Tl3USi2Se6 [C2/m] by ML-HSE => estimated band gap E<sub>g</sub> 1.3 eV